Estimated by a model fitted to DFT

Formula	Space group	System	Functional	Association energy (positive means attraction) for EF = Ev + Eg/2 [eV]
alpha-Al2O3	R-3c	In_Al–H_i pair	estimated HSE06	0.15